# Estimates from a network trained on simulations for materials that may not exist

## Hf₂AlBi₃(001) [P4̄m2, No. 115]
an ML model of the study of adsorption in HSE06+D4 (starting from r²SCAN's structures) results
HSE06+D4 adsorption energy of hydrogen: -0.3 eV

## KCuS [Pnma, No. 62], C_S
ML-r²SCAN+rVV10 with HSE06 band edges results
remark: further charges may be stable
(-/0) level relative to the valence band maximum: 2.3 eV

## CsAlCl₃(011̄5) [R3̄m, No. 166]
ML-r2SCAN results
IP: 6.0 eV

## BaSr₂Sc₄Zn₄Ru₂ [P3̄m1, No. 164]
ML-PBEsol results
modulus of rigidity: 18 GPa

## Mo₃Cu gate on a-Al₂O₃
ML-r2SCAN results
remark: a learned potential made the glass; this method failed a lab check
effective work function: 4.0 eV

## In3AmV2O9 [C2]
ML-r²SCAN+U results
hole effective mass m_h*: 8 m_0

## InSbSeS₂ [R3̄m, No. 166]
ML-r2SCAN results
m_e*: 0.28 m_0

## AlInCuTeF₁₂ [P2/c, No. 13]
ML-r2SCAN results
hole effective mass m_h*: 12 m_0

## FeB₂O₄ [P1̄, No. 2]
ML-r²SCAN+U and HSE06 results
optical permittivity ε_opt: 3.4

## La2CuIr3P4 [P-4m2]
ML-r2SCAN results
modulus of rigidity: 68 GPa

## LaScO₃/Ca₀.₅Ba₀.₅SnO₃, coherently strained to (001)-oriented PrScO₃
an ML model of a dielectric-dependent hybrid with spin–orbit coupling results
remark: this method failed a lab check
CBO (Ba₀.₅Ca₀.₅SnO₃ relative to LaScO₃): -2.9 eV

## monolayer MoTe2 on HfSiS
ML-r²SCAN+rVV10 with HSE06 band edges results
remark: this method failed a lab check
electron injection barrier: 1.0 eV